Estimated by a model fitted to DFT

According to ML-predicted HSE06, the (N_O + Hᵢ) complex in rutile tin(IV) oxide (space group P4₂/mnm) has a binding energy of the complex (> 0 is attractive) for N_O⁰ + Hᵢ⁺¹ → (N_O-Hᵢ)⁺¹ of 0.11 eV.

At the surrogate HSE06 level, the (V_Ga + Mnᵢ) complex in beta-gallium sesquioxide (space group C2/m) shows a binding energy of the complex (> 0 is attractive) for V_Ga⁻³ + Mnᵢ⁺² → (V_Ga-Mnᵢ)⁻¹ of 4.22 eV.

At the surrogate HSE06 level, the (Pd_Si + V_Si) complex in 4H-carborundum shows a binding energy of the complex (> 0 is attractive) for Pd_Si⁻¹ + V_Si⁻¹ → (Pd_Si-V_Si)⁻² of 0.18 eV.

At the ML-HSE06 level, the (Si_Zn + Fᵢ) complex in wurtzite zinc monoxide (space group P6₃mc) shows a binding energy of the complex (> 0 is attractive) for Si_Zn⁺² + Fᵢ⁻¹ → (Si_Zn-Fᵢ)⁺¹ of 1.07 eV.

At the ML-HSE06 level, the (La_Si + Ti_Si) complex in beta-trisilicon tetranitride (space group P6₃/m) shows a binding energy of the complex (> 0 is attractive) for La_Si⁻¹ + Ti_Si⁻² → (La_Si-Ti_Si)⁻³ of -0.7 eV.

At the ML-predicted HSE06 level, the (N_O + Si_Zn) complex in indium gallium zinc oxide (space group P2/m) (chemically ordered alloy) shows a binding energy of the complex (> 0 is attractive) for neutral pair from neutral constituents of 2.16 eV.

According to ML-HSE06, the (C_B + Ge_B) complex in h-boron nitride has a binding energy of the complex (> 0 is attractive) for C_B⁻¹ + Ge_B⁻¹ → (C_B-Ge_B)⁻² of 0.45 eV.

At the ML-predicted HSE06 level, Ta on Al's site next to interstitial N in zinc-blende AlAs (space group F-43m) shows a binding energy of the complex (> 0 is attractive) for Ta_Al⁺¹ + Nᵢ⁻¹ → (Ta_Al-Nᵢ)⁰ of 1 eV.

At the estimated HSE06 level, the (Be_Si + Zr_Si) complex in α-quartz silicon(IV) oxide shows a binding energy of the complex (> 0 is attractive) for Be_Si⁻¹ + Zr_Si⁰ → (Be_Si-Zr_Si)⁻¹ of 0.57 eV.

According to ML-predicted HSE06, the (Ba_Hf + Mo_Hf) complex in baddeleyite-type hafnium(IV) oxide has a binding energy of the complex (> 0 is attractive) for Ba_Hf⁻² + Mo_Hf⁰ → (Ba_Hf-Mo_Hf)⁻² of 0.22 eV.

According to ML-predicted HSE06, interstitial C next to interstitial Ni in diamond cubic Si (space group Fd-3m) has a binding energy of the complex (> 0 is attractive) for neutral pair from neutral constituents of 0.88 eV.

At the ML-predicted HSE06 level, the (La_Zr + Mnᵢ) complex in baddeleyite (zirconium(IV) oxide) shows a binding energy of the complex (> 0 is attractive) for La_Zr⁻¹ + Mnᵢ⁺⁴ → (La_Zr-Mnᵢ)⁺³ of 1.08 eV.

At the ML-HSE06 level, In on Cd's site next to O on Te's site in zinc-blende CdTe (space group F-43m) shows a binding energy of the complex (> 0 is attractive) for In_Cd⁺¹ + O_Te⁰ + 2 e⁻ → (In_Cd-O_Te)⁻¹ of 0.12 eV.

At the estimated HSE06 level, the (B_Y + Niᵢ) complex in cubic yttrium sesquioxide shows a binding energy of the complex (> 0 is attractive) for B_Y⁻² + Niᵢ⁻¹ → (B_Y-Niᵢ)⁻³ of 1.43 eV.

At the ML-predicted HSE06 level, the (F_Se + P_Zn) complex in cubic zinc monoselenide shows a binding energy of the complex (> 0 is attractive) for F_Se⁺¹ + P_Zn⁺¹ → (F_Se-P_Zn)⁺² of 0.34 eV.

At the surrogate HSE06 level, Hf on Sr's site next to S on O's site in tetragonal SrTiO3 (space group I4/mcm) shows a binding energy of the complex (> 0 is attractive) for Hf_Sr⁺² + S_O⁺⁴ → (Hf_Sr-S_O)⁺⁶ of 0.2 eV.

According to ML-HSE06, the (La_O + Hᵢ) complex in A-lanthanum sesquioxide has a binding energy of the complex (> 0 is attractive) for La_O⁺¹ + Hᵢ⁻¹ → (La_O-Hᵢ)⁰ of 1.1 eV.

According to ML-predicted HSE06, the (Cl_Ge + Fᵢ) complex in diamond-cubic germanium (space group Fd3̄m) has a binding energy of the complex (> 0 is attractive) for Cl_Ge⁺³ + Fᵢ⁻¹ → (Cl_Ge-Fᵢ)⁺² of 1.73 eV.

According to estimated HSE06, the (O_N + Clᵢ) complex in α-gallium mononitride has a binding energy of the complex (> 0 is attractive) for O_N⁺¹ + Clᵢ⁰ → (O_N-Clᵢ)⁺¹ of 0.41 eV.

According to ML-HSE06, the (Ge_In + S_O) complex in bixbyite diindium trioxide has a binding energy of the complex (> 0 is attractive) for Ge_In⁺¹ + S_O⁺² → (Ge_In-S_O)⁺³ of -0.08 eV.

According to surrogate HSE06, the (Ca_Al + P_Al) complex in alpha-aluminum(III) oxide (space group R3̄c) has a binding energy of the complex (> 0 is attractive) for Ca_Al⁻¹ + P_Al⁺² → (Ca_Al-P_Al)⁺¹ of 1.24 eV.

At the ML-predicted HSE06 level, the (Mg_Ga + Hᵢ) complex in zinc blende gallium(III) antimonide shows a binding energy of the complex (> 0 is attractive) for Mg_Ga⁻¹ + Hᵢ⁺¹ → (Mg_Ga-Hᵢ)⁰ of 0.5 eV.

At the ML-estimated HSE06 level, a pair made of a vacancy on the aluminum sublattice and the vanadium interstitial in wurtzite aluminium nitride shows a binding energy of the complex (> 0 is attractive) for V_Al⁻³ + vanadiumᵢ⁺¹ → (V_Al-vanadiumᵢ)⁻² of 3.85 eV.

At the estimated HSE06 level, the (Nb_Ge + W_Ge) complex in hexagonal germanium(IV) oxide shows a binding energy of the complex (> 0 is attractive) for Nb_Ge⁰ + W_Ge⁰ → (Nb_Ge-W_Ge)⁰ of 0.57 eV.